Estimates for ideal, clean interfaces

[surrogate r2SCAN+rVV10] R-3m Bi3Se4(0001) on R-3m KDyS2(10-11) (remark: this method failed a lab check: work of separation): ideal work of separation (W_sep) = 0.38 J m-2